Approximate values from a learned model for materials that may not exist (not simulated directly)

ML-DFT-r2SCAN run on RbSr4Sn11O8F8 [P-3m1], (0001) surface finished: specific surface energy = 0.11 J m-2
ML-HSE06 on a learned potential's paths run on rhombohedral Mg₆CdHg₂S₉ [R3m], Hg vacancy diffusion, ion charge: 1, path: the easiest finished: activation energy for migration = 1.01 eV
ML-DFT-r2SCAN run on cubic Mg₂Hf₃O₈ [P4₃32], evaluated at temperature T = 300 K finished: lattice thermal conductivity without isotope scattering = 8.4 W/m-K
ML-r2SCAN+rVV10 with HSE06 band edges run on Nb(110)/ScNiBi(110) contact (remark: this method failed a lab check) finished: Ec − EF at the interface = 0.17 eV
ML-r2SCANh run on trigonal Sc₂CrCdNiO₈ [P321] finished: high-frequency dielectric constant ε∞ = 6.12
an ML model of a learned potential run on amorphous Ge8Ga6Se37Te49 finished: density = 5.03 g/cm3
ML-DFT-r2SCAN run on cubic Ca₃Ge (111) [Pm-3m] finished: r²SCAN adsorption energy of H = -0.96 eV
ML-r2SCAN+rVV10 with HSE06 band edges run on Au(111) on MgTiO3(10−14) (ilmenite structure) finished: Ec − EF at the interface = 1.78 eV
ML-DFT-r2SCAN run on amorphous Al53Zn29Zr18 oxide (remark: a learned potential made the glass) finished: εs = 12.4
ML-r2SCAN+rVV10 run on cubic Ba₂Pt₃Sb₂ [Pm-3m] finished: plasma energy = 3.69 eV
ML-r2SCAN+rVV10 run on amorphous Ta52P36Bi6Ti6 oxide (remark: a learned potential made the glass) finished: modulus of elasticity in tension = 72 GPa
an ML model of a learned potential run on non-crystalline La₀.₆₃Ta₀.₃₄Ti₀.₀₃O₀.₉₉N₀.₅₈ finished: density = 6.09 g/cm3
ML-DFT-HSE06 run on non-crystalline Si₀.₈₄Ta₀.₁₆O₁.₄₁N₀.₄₅ (remark: a learned potential made the glass) finished: estimated E_gap (incl. tail states) = 3.51 eV
ML-DFT-r2SCAN run on monoclinic Rh₆Sn₅Si [C2/m] finished: bulk resistivity at room temperature = 18.0 μΩ·cm
ML-DFT-r2SCAN run on cubic TlPd₃ (221) [Pm-3m] finished: specific surface energy = 1.21 J m-2
ML-DFT-r2SCAN run on rhombohedral NbAlZnSiGeO₈ [R3m] (remark: without LO-TO splitting) finished: highest phonon wavenumber at q = 0 (without LO–TO splitting) = 1025 1/cm
ML-DFT-r2SCAN run on non-crystalline Si₀.₇₁B₀.₂₅Mg₀.₀₄ON₀.₅₆ (remark: a learned potential made the glass) finished: εs = 5.20
ML-r2SCAN+rVV10 run on non-crystalline Si₀.₇₆Ba₀.₁₄La₀.₀₆B₀.₀₄O₁.₂₇N₀.₃₆ (remark: a learned potential made the glass) finished: modulus of elasticity in tension = 78 GPa
ML-DFT-r2SCAN run on K in Ni at 450 K finished: grain boundary segregation free energy = -2.03 eV
ML-DFT-r2SCAN run on Au dissolved in Ni at 550 K finished: grain boundary segregation free energy = -0.61 eV
ML-DFT-HSE06 run on monoclinic Cr₂Ga₄Te₈Se (010) [Cm], from the bulk band edges finished: ionization potential (IP) = 5.34 eV
ML-DFT-r2SCAN run on monoclinic LiGa₂NbN₄ (10-1) [P2₁] finished: ionization potential (IP) = 5.21 eV
ML-DFT-r2SCAN run on PdBi₂ on CdZnTe₂(110) finished: interfacial energy = 0.54 J m-2
ML-DFT-HSE06 run on Ag2S2O7 [C2/c] finished: estimated band-gap energy = 4.31 eV
ML-DFT-r2SCAN run on non-crystalline Si₀.₇₈Y₀.₁₈Al₀.₀₄O₀.₉₈N₀.₆ (remark: a learned potential made the glass) finished: formation energy per atom = -2.29 eV/atom
ML-r2SCAN+rVV10 run on In(101) on top of MgCO₃(10−14) (remark: this method failed a lab check) finished: interfacial cleavage energy = 0.32 J m-2
ML-r2SCAN+rVV10 run on amorphous Ti51Al34Ta15 oxide (remark: a learned potential made the glass) finished: modulus of elasticity in tension = 128 GPa
ML-r2SCAN with hybrid band edges run on amorphous Sc₀.₅Hf₀.₅O₁.₅N₀.₁₇ on Si (remark: a learned potential made the glass; this method failed a lab check) finished: electron injection barrier = 1.34 eV
ML-DFT-r2SCAN run on CaMgIr2S2 [P-3m1], (11-1) surface finished: specific surface energy = 0.73 J m-2
ML-r2SCAN+rVV10 run on tetragonal Cs₂ReBrCl₅ [I4mm] finished: electron effective mass m* = 3.8 m_e
ML-r2SCAN with HSE06 band edges run on Ti₅Sn₃ on GaN(000-1) (remark: this method failed a lab check) finished: Ec − EF at the interface = 0.84 eV
ML-DFT-r2SCAN run on orthorhombic Dy₃Ni₂Si₃ [Cmcm] finished: bulk resistivity at room temperature = 48 μΩ·cm